Estimated by a model fitted to DFT

With ML-r2SCAN+rVV10, we obtain for a Pnnm CuSe<sub>2</sub>(010)/R-3m Sr<sub>2</sub>NI(10-14) stack (remark: this method failed a lab check: work of separation) a work of separation W<sub>sep</sub> of 0.87 J/m^2.

With ML-r2SCAN+rVV10, we obtain for a Fm-3m InTe(111)/Fd-3m Bi<sub>2</sub>Ir<sub>2</sub>O<sub>7</sub>(111) stack a work of separation W<sub>sep</sub> of 1.39 J/m^2.

Calculations on a F-43m GaN(110)/Fm-3m CaF<sub>2</sub>(110) stack with ML-r2SCAN+rVV10 yield a work of separation W<sub>sep</sub> of 0.84 J/m^2.

Calculations on Fm-3m Ni(110) on P42/mnm MoO2(101) with ML-r2SCAN+rVV10 yield a work of separation W<sub>sep</sub> of 2.25 J/m^2.